Estimates, from a fitted model

Columns: ML-estimated volume per atom [Å³]; ML-estimated highest optical phonon frequency [cm-1]; ML-estimated bulk modulus K [GPa]; ML-estimated Debye temperature [K]
As2BaO8Sn is 15.05, 940, 52, 340
CsHgNdTe3 is 37.8, 170, 20.8, 129
MnRu is 13.37, 210, 193, 420
SbV is 18.93, 250, 84, 303
K0.99Li0.01V2P2O10 is 12.77, 1200, 52, 471
AlBaCaCl7 (#13) is 27.2, 420, 23.4, 218
AsSTb is 20.6, 280, 95, 331
Gd5Sn3 is 28.9, 170, 57, 219
BrH9NSr7 is 17.97, 1200, 38.3, 319
Au2Ge is 17.47, 190, 121, 161
PdW2 is 15.39, 250, 278, 343
Lu0.96Ce0.04NbO4 is 11.99, 830, 179, 405
Ca0.03Sr2.97Nb2ZnO9 is 12.86, 820, 146, 405
ScS2Ge2 is 20.3, 350, 61, 339
Ga9Co5O5 is 12.66, 490, 138, 386
ScOH is 10.28, 1300, 126, 674
Eu1.7Tb0.3Mo3H2Se2O17 is 13.48, 1500, 60, 310
Sr2NdCoCu2O7 (Ima2) is 13.00, 630, 113, 407
Ge2Mn2O10Te is 11.78, 840, 101, 456
As4H6O3Ti is 13.69, 2400, 18.8, 256
Fe2H6Mo3O15 is 11.84, 2200, 46.1, 350
CaF8O2V2 is 14.03, 970, 28.2, 313
Ag3InK2O7Sn3 is 18.19, 640, 46.3, 242
Ta2S2F3 is 15.60, 580, 82, 270
Br2MnMo5O13Sm2 is 14.28, 820, 95, 331
Ca2PPd2 is 20.2, 300, 79, 271
K2NiO8P2 is 14.16, 1200, 44.0, 391
Co2Au is 13.11, 250, 171, 291
AgGa0.88In0.12Se2 is 24.7, 260, 51, 196
AuNSb3 is 23.3, 450, 54, 188
AsMnTe3 is 27.9, 240, 30.3, 169
Ti2CrSe4 (C2/m) is 19.29, 300, 75, 292